Rough figures, taken from calculations and perturbed at random

Crystal & Space group & Case & Functional & Remark & Result \\
\hline
CaF2 (calcium fluoride) & Fm-3m & vacancy–Na defect pair (VCa–NaCa) & approximate DFT-HSE06 & the host may rearrange around Na_Ca–v_Ca(-1); the host may rearrange around v_Ca(0) & binding energy (positive if they attract) (Na_Ca(-1) + v_Ca(0) → Na_Ca–v_Ca(-1)) 1.2 eV \\
quartz (silica) & P3_221 & Zr–C defect pair (ZrSi–CO) & approximate DFT-HSE06 & - & binding energy (positive if they attract) (Fermi level at mid-gap) -0.47 eV \\
HfZrO4 & Pc & Sc on Hf's site next to Y on Zr's site, an ordered alloy & approximate DFT-HSE06 & - & binding energy (positive if they attract) (Sc_Hf(-1) + Y_Zr(-1) → Sc_Hf–Y_Zr(-2)) -0.23 eV \\
InP (indium phosphide) & - & P–C defect pair (PIn–CP) & approximate DFT-HSE06 & - & binding energy (positive if they attract) (C_P(-1) + P_In(+1) → C_P–P_In(0)) 0.63 eV \\
monoclinic ZrO2 & P21/c & Cl on O's site next to Y on Zr's site & approximate DFT-HSE06 & - & binding energy (positive if they attract) (Fermi level at mid-gap) 0.17 eV \\
2H-tungsten diselenide & - & selenium divacancy (VSe–VSe) & approximate DFT-HSE06 & - & binding energy (positive if they attract) (between neutral defects) 0.58 eV \\
α-aluminum oxide & - & Zn–Ge defect pair (ZnAl–GeAl) & approximate DFT-HSE06 & - & binding energy (positive if they attract) (between neutral defects) 6.16 eV \\
wurtzite ZnO & P63mc & In on Zn's site next to Li on Zn's site & approximate DFT-HSE06 & Li_Zn probably holds its hole too weakly here & binding energy (positive if they attract) (Fermi level at the conduction band's bottom) 0.91 eV \\
alpha-SnO & P4/nmm & In on Sn's site next to In on Sn's site & approximate DFT-HSE06 & - & binding energy (positive if they attract) (Fermi level at the conduction band's bottom) -0.04 eV \\
bixbyite indium(III) oxide & - & W–Ge defect pair (WIn–GeIn) & approximate DFT-HSE06 & - & binding energy (positive if they attract) (Fermi level at the conduction band's bottom) -0.5 eV \\
hexagonal La2O3 & P-3m1 & F on O's site next to Ge on La's site & approximate DFT-HSE06 & - & binding energy (positive if they attract) (F_O(+1) + Ge_La(+1) → F_O–Ge_La(+2)) 0.47 eV \\
4H-silicon carbide & - & N–Cl defect pair (N_i–Cl_C) & approximate DFT-HSE06 & N_i can rearrange into a lower defect & binding energy (positive if they attract) (between neutral defects) 2.72 eV \\